# ML estimates

a-ZrO2 deposited on 3C-SiC / ML-r2SCAN with hybrid band edges (remark: a learned potential made the glass; this method failed a lab check) / CBO (ZrO2 − 3C-SiC) 1.90 eV
amorphous AlNbO4 on monolayer MoS2 / ML-r2SCAN with hybrid band edges (remark: a learned potential made the glass; this method failed a lab check) / CBO (AlNbO4 − MoS2) 0.99 eV